Estimates, from a fitted model

Columns: ML-estimated highest phonon frequency [cm⁻¹]; ML-estimated formation enthalpy [eV/atom]; ML-estimated room-temperature thermal conductivity [W/(m K)]; ML-estimated Debye temperature [K]
SrReH<sub>9</sub> is 2084 -0.22 2.23 317
AgCr(SiO<sub>3</sub>)<sub>2</sub> is 1062 -2.5 3.06 539
PdClF is 462 -1.1 4.37 205
Rb<sub>2</sub>Ba<sub>2</sub>Zn<sub>4</sub>CrO<sub>10</sub> is 840 -2.1 1.34 305
Al3Bi4NdO12 is 796 -2.4 1.56 363
Y<sub>2</sub>La<sub>6</sub>In<sub>2</sub>Ni<sub>3</sub>O<sub>18</sub> is 710 -3.0 2.01 401
AsP<sub>2</sub>AuF<sub>12</sub> is 965 -2.3 1.07 165
In5BrO10 is 747 -1.5 3.08 361